Estimates, from a fitted model

# ML-estimated a lattice parameter [Å]
Tl6NdRb3O12 (#155) = 8.72
CuHgErP2 (#164) = 4.048
Mn2F2Fe2OP2 (#139) = 4.139
GeGa3 (#166) = 6.99
Au3Pd2Tb (#191) = 5.487
CdTl4Cl6 (#104) = 9.54
Ni0.4Co0.6Ga2O4 (#227) = 8.10
PbTa2C (#194) = 3.283
Tl2SnAs2S5.64O0.36 (#147) = 7.34
Er0.4Lu1.6O3 (#199) = 10.41
Fe0.73NdSi2Mn1.27 (#139) = 4.029
F-43m HoMnPt4 = 5.813
VGa2O4 (#227) = 8.34
PtSn2FeZr2 (#122) = 7.21
BiOCl0.36I0.64 (#129) = 3.989
P63cm Cs3P = 9.30